Estimates for ideal, clean interfaces

estimated r2SCAN+rVV10 predicts that the rhombohedral SbI3(10-11)/orthorhombic Ba2ZnSb2(010) interface has a work of separation of 0.5 J/m².

estimated r2SCAN+rVV10 gives the hexagonal Ti2GaC(0001)/cubic CaS(100) interface (remark: this method failed a lab check: work of separation) a work of separation of 1.4 J/m².

estimated r2SCAN+rVV10 predicts that Fd-3m Ge(111) on Fm-3m Mg2Si(111) has a work of separation of 1.3 J/m².

estimated r2SCAN+rVV10 predicts that the body-centered tetragonal In(110)/cubic BaZrO3(110) interface (remark: this method failed a lab check: work of separation) has a work of separation of 0.8 J/m².

estimated r2SCAN+rVV10 gives P63/mmc Zr(10-10) on P-3m1 CaZn2As2(0001) (remark: this method failed a lab check: work of separation) a work of separation of 2.5 J/m².

estimated r2SCAN+rVV10 gives the β-Ba2TiO4(10-1)/rhombohedral LaSb5O12(10-14) interface a work of separation of 1.3 J/m².

estimated r2SCAN+rVV10 predicts that the B2 HoRh(110)/ε-GaSe(0001) interface (remark: this method failed a lab check: work of separation) has a work of separation of 1.1 J/m².

estimated r2SCAN+rVV10 predicts that P63/mmc Ti(10-11) on Pm-3m LaZn(111) has a work of separation of 2.7 J/m².

estimated r2SCAN+rVV10 predicts that the hexagonal Mo2GaC(10-10)/cubic HfN(100) interface has a work of separation of 3.1 J/m².

estimated r2SCAN+rVV10 predicts that P-3m1 MgBr2(0001) on R3m MoS2(0001) has a work of separation of 0.2 J/m².

estimated r2SCAN+rVV10 gives C2/c Pd5B2(100) on I4/m Ti5Te4(110) a work of separation of 1.8 J/m².

estimated r2SCAN+rVV10 predicts that the cubic CsPbBr3(100)/trigonal BaZnO2(01-12) interface has a work of separation of 1 J/m².